Estimated by a model fitted to DFT

crystal; space group; system; functional; result
4H-SiC; -; single Be interstitial in the first coordination shell of P on the C sublattice; estimated HSE06; binding energy (positive if they attract) (Fermi level at mid-gap) -0.49 eV
monoclinic HfO2; P21/c; extra Mn atom between lattice sites with an empty O lattice site as its nearest neighbour; ML-HSE06; binding energy of the +2 complex 1.07 eV
Hf0.5Zr0.5O2 in hafnia's polar orthorhombic form, with Hf and Zr in alternate (001) planes; -; Re on Hf's site next to a vacancy of O; ML-predicted HSE06; reaction energy gain for Re_Hf(-2) + v_O(-1) → Re_Hf–v_O(-3) 1.47 eV
rock-salt MgO; -; Lu on Mg's site next to Zr on Mg's site; ML-predicted HSE06; association energy for Lu_Mg(+1) + Zr_Mg(+2) → Lu_Mg–Zr_Mg(+3) -0.88 eV
monoclinic ZrO2; -; Ti-on-Zr substitution in the first coordination shell of the Si-on-O substitution; ML-predicted HSE06; binding energy of the 0 complex 1.22 eV
wurtzite GaN; P63mc; complex of one H atom in an interstitial position and a single Ni interstitial at nearest-neighbour separation; estimated HSE06; pair binding energy (H_i(+1) + Ni_i(+2) → H_i–Ni_i(+3)) -0.9 eV
theta-Al2O3; -; single N interstitial as a nearest neighbour of a single Li atom replacing Al; ML-predicted HSE06; charge-conserving binding energy for Li_Al(0) + N_i(+1) → Li_Al–N_i(+1) 2.38 eV
diamond-cubic Ge; -; Lu-on-Ge substitution with Be at an interstitial site as its nearest neighbour; ML-estimated HSE06; binding energy (positive if they attract) (between neutral defects) 1.13 eV
cubic In2O3; -; nearest-neighbor pair of an extra, interstitial F atom and an As atom occupying an O site; ML-HSE06; binding energy (attraction positive) for As_O(+5) + F_i(-1) → As_O–F_i(+4) 2.01 eV
β-Ga2O3; C2/m; nearest-neighbor pair of Cd substituting for Ga and a C atom occupying an O site; ML-HSE06; binding energy (positive if they attract) (C_O(+4) + Cd_Ga(+1) → C_O–Cd_Ga(+5)) 3.74 eV
α-quartz SiO2; -; I on the O site paired with substitutional Sn on the Si sublattice; ML-estimated HSE06; complex binding energy, I_O(+2) + Sn_Si(0) → I_O–Sn_Si(+2) 0.88 eV
InGaZnO4; P2/m; Sb occupying one In site immediately neighbouring an interstitial N atom, an ordered alloy; ML-estimated HSE06; pair binding energy for a Fermi level at the valence band's top -1.76 eV